Properties predicted by machine learning (not calculations).

LaAlN2 (Pna2_1, no. 33) was studied in ML-r²SCAN, where its electronic permittivity by r2SCAN equals 6.27.

Ba3Te6Si4O26 (Cmmm, no. 65) was studied in ML-HSE06, where its electronic permittivity equals 3.57.

Cu2InAlSe4 (I-4) was studied in ML-r²SCAN, where its electronic permittivity equals 8.5.

Within ML-r²SCAN, Cs4Fe3LiAl3H18 (P-1, no. 2) is found to have an electronic permittivity by r2SCAN of 3.38.

CuF2 (Pcca) was studied in ML-HSE06, where its electronic permittivity equals 2.57.

Within ML-HSE06, AgY(MoO4)2 (I-4, no. 82) is found to have an electronic permittivity of 4.39.

PbSn9O20 (P2/m, no. 10) was studied in ML-r²SCAN, where its electronic permittivity by r2SCAN equals 4.39.

GaVO4 (I-4) was studied in ML-r²SCAN, where its electronic permittivity equals 2.73.